Neither calculated nor measured, every value below is a machine-learned model's estimate of what the named method would find. Some random noise has been added.

In the case of the tin-on-Si substitution sitting between the V5Si3 film and the SiGe(110) surface (remark: an idealized interface), the best-site segregation energy from estimated r2SCAN is about -0.3 eV.
The entry for an extra chlorine atom between lattice sites located at the SiGe(110)/Ca boundary (remark: an idealized interface) records the estimated r2SCAN interfacial segregation energy as -6.16 eV.
The estimated r2SCAN value of the interfacial segregation energy (energy at the preferred interface site, taking the semiconductor interior as zero) for the Fe_i defect at an interface site in the Y0.8Sr0.2O1.4/Si(100) stack (remark: an idealized interface; a learned potential made the glass) is 0.05 eV.
Density functional theory with estimated r2SCAN puts the best-site segregation energy (interface minus semiconductor interior) for a single hydrogen interstitial at the buried interface of C49-TiSi2-covered SiGe(100) (remark: an idealized interface) at about -1.05 eV.
Turning to an interface between HfRu and Si(110) containing a single sulfur atom replacing Si (remark: an idealized interface), the estimated r2SCAN segregation energy amounts to -2.35 eV.
If estimated r2SCAN is used for an extra nickel atom between lattice sites placed at the ErLaO3-on-Si(100) interface (remark: an idealized interface; a learned potential made the glass), the resulting bulk-to-interface segregation energy is -0.73 eV.
Estimated r2SCAN segregation energy (dopant energy at the best interface site minus that inside the semiconductor) for substitutional nitrogen at the junction of TiGe2 and Ge(111) (remark: an idealized interface): -3.00 eV.
For cobalt at an interstitial site at the plane of contact between NiP (relaxed from COD 1537574) and Si(110) (remark: an idealized interface), the dopant segregation energy (best interface site relative to the semiconductor interior, negative if the interface is preferred) expected from estimated r2SCAN is -2.14 eV.
Next is the S_i defect where YIn3 meets Si(110) (remark: an idealized interface), where estimated r2SCAN puts the interface segregation energy (referenced to the dopant inside the semiconductor, negative if the best interface site attracts it) at -3.53 eV.
With the estimated r2SCAN functional, the bulk-to-interface segregation energy for TaRu (relaxed from COD 1523017) on Si(111) with magnesium occupying one Si site at the interface (remark: an idealized interface) works out to about -3.08 eV.
